Estimated by a model fitted to DFT

With ML-predicted r²SCAN+rVV10, we obtain for a CdGeAs2 (110)/CdSiAs2 (110) junction a work of separation of 1.4 J/m².
Calculations on P-3m1 SiTe2(0001) on F-43m ScPtSb(110) with ML-predicted r²SCAN+rVV10 (remark: this method failed a lab check: work of separation) yield a work of separation of 0.9 J/m².
With ML-predicted r²SCAN+rVV10, we obtain for a Cu3Al (100)/Ba4As2O (101) junction (remark: this method failed a lab check: work of separation) a work of separation of 1.1 J/m².
Calculations on P63/mmc V2AlC(0001) on I-42d CuBS2(101) with ML-predicted r²SCAN+rVV10 (remark: this method failed a lab check: work of separation) yield a work of separation of 3.1 J/m².